# Predictions of a model fitted to DFT

ML-DFT (r2SCAN) predicts that BaAu10Sn (Pmmm) has a predicted band-gap energy of 0.00 eV.